Estimates, from a fitted model

Lab notebook, p. 12: BaYbCuSe3, ML-estimated band-gap energy = 1.5 electron volts

Q: What is the ML-estimated fundamental gap of BaSb3?
A: 0.62 eV.

-- ML-estimated Debye temperature of CaSi2(BSe4)2 (Pnma, orthorhombic) is 207 K

TaHS2O7 has an ML-estimated band-gap energy of approximately 3.92 electron-volts.

What's the ML-estimated band gap of RbTb0.96Pr0.04S4? It's 2.74 electron volts.

Ag1.96S0.7O0.3 is characterized by an ML-estimated ΔH_f of -0.17 eV atom⁻¹.

Caption: Ta5C6 (space group Cmmm) unit cell. ML-estimated Young's modulus: 602 GPa.

Meanwhile, the ML-estimated band-gap energy of Sr1.91Y0.09FeSbO6 [C2/m] is 2.51 electronvolts.